orthorhombic NbScDy₂O₇ in #74; ML-r2SCAN+rVV10 (remark: without LO-TO splitting); highest zone-center phonon frequency 843 cm-1
orthorhombic AlScCaSiO₆ in #36; ML-r2SCAN (remark: without LO-TO splitting); highest zone-center phonon frequency 1011 cm-1
Ba3Ge2O7 in P21/c; ML-r2SCANh (remark: without LO-TO splitting); highest zone-center phonon frequency 831 cm-1
CaVAu2O6 in I41/amd; ML-r2SCAN+U (remark: without LO-TO splitting); highest zone-center phonon frequency 855 cm-1
trigonal Hf₂MnCaSe₆ in #149; ML-r2SCAN (remark: without LO-TO splitting); highest zone-center phonon frequency 242 cm-1
monoclinic CaHfGdSrO₆ in #4; ML-r2SCAN+U (remark: without LO-TO splitting); highest zone-center phonon frequency 715 cm-1
monoclinic NaMg₃H₂P₃O₁₂ in #15; ML-r2SCANh (remark: without LO-TO splitting); highest zone-center phonon frequency 2902 cm-1
Ca2AmRuO6 in P21/c; ML-r2SCAN (remark: without LO-TO splitting); highest zone-center phonon frequency 678 cm-1